Surrogate-model predictions

At the ML-predicted HSE06 level, one Sn atom in place of a host Hf atom and an interstitial Mn atom on neighbouring sites in monoclinic HfO2 (P21/c) (remark: shallow levels aren't counted) shows a 0/-1 transition level relative to the CBM (downward) of 1.42 eV.
At the surrogate HSE06 level, Lu on C's site next to interstitial C in 4H-SiC (P63mc) (remark: shallow levels aren't counted) shows a transition level below conduction band (0/-1) of 0.62 eV.
According to ML-HSE06, the 1NN complex of the Zn_Sn substitutional defect with the Ni_i defect in rutile SnO2 (remark: shallow levels aren't counted) has a +1/0 level below the conduction band minimum of 1.74 eV.
According to ML-predicted HSE06, the first-neighbour pair formed by Ba substituting for Al and the Ba-on-Al substitution in wurtzite AlN (remark: shallow levels aren't counted) has a CBM-referenced depth of ε(0/-1) of 3.95 eV.
At the ML-estimated HSE06 level, the Zn_In substitutional defect next to substitutional Be on the In site in c-In2O3 (remark: shallow levels aren't counted) shows a +2/+1 transition level relative to the CBM (downward) of 2.3 eV.
According to ML-estimated HSE06, the Na_i defect immediately neighbouring the Te_O substitutional defect in bixbyite Sc2O3 (remark: shallow levels aren't counted) has a +1/-1 thermodynamic level below the CBM of 0.43 eV.
According to estimated HSE06, the Mg_Y substitutional defect and Mg substituting for Y side by side in cubic Y2O3 (Ia-3) (remark: shallow levels aren't counted) has a transition level below conduction band (+1/0) of 4.82 eV.
According to ML-predicted HSE06, the nearest-neighbour configuration of the Re_Al substitutional defect and Cu occupying one Al site in theta-Al2O3 (remark: shallow levels aren't counted) has a ε(+1/0) measured down from the conduction band edge of 4.2 eV.